ML-r2SCAN+rVV10 gives ZnSc₆Te₈ (Fm-3m, cubic) a small-sphere absorption in water over the 400–700 nm range of 9.1 μm²/μm³.
ML-r2SCAN + spin-orbit coupling gives Sr₃Bi₂S₆ (R-3m, rhombohedral) an electronic band gap at the r2SCAN+SOC level of 0.77 eV.
ML-r2SCAN+rVV10 predicts that CsEuAsS₃ (P2₁/c, monoclinic) (T = 300 K) has a thermal-conductivity-weighted median phonon group velocity of 1.43 km/s.
ML-r2SCAN+rVV10 gives Ag₂InSbTe₄ (I-4, tetragonal) an energy difference between the first and second conduction bands of 0.46 eV.